{"formula": "Cu₃NbTe₄", "sg": "P4̄3m, #215", "case": "Al_{Te}, growth conditions giving the lowest defect formation energy", "xc": "ML-r2SCAN+rVV10 with HSE06 band edges", "remark": "further charges may be stable", "formation energy (EF = Eg/2) [eV]": 3.11}
{"formula": "LiMnRu₈ (0001)", "sg": "P6̄m2, #187", "xc": "ML-r²SCAN", "γ_surf [J/m²]": 1.03}
{"formula": "Cs₄Tl₂Ag₂Se₃S₃ (2 0 1̄)", "sg": "C2, #5", "xc": "ML-r2SCAN+rVV10", "ionization potential [eV]": 3.99}
{"formula": "AgHg2GaS4", "sg": "I-42m", "case": "(101) surface", "xc": "ML-r²SCAN", "γ_surf [J/m²]": 0.31}
{"formula": "Pd (111)/monolayer PtTe₂ junction", "xc": "ML-r2SCAN+rVV10", "rigid work of separation [J/m²]": 1.93}
{"formula": "TaV₂ contact on Ga₂AsP (001)", "xc": "ML-r2SCAN with HSE06 band edges", "remark": "this method failed a lab check", "electron barrier height [eV]": 1.06}
{"formula": "spinel-type ZnAl₂O₄ (001)/CuAu (101) interface", "xc": "ML-r2SCAN+rVV10 with HSE06 band edges", "electron barrier height [eV]": 2.82}
{"formula": "SiS₂ (silicon disulfide)", "sg": "P2₁/c, #14", "case": "Al_{Si}", "xc": "ML-r2SCAN+rVV10 with HSE06 band edges", "remark": "further charges may be stable", "charge-state transition level (0/-1) referenced to the VBM [eV]": 1.07}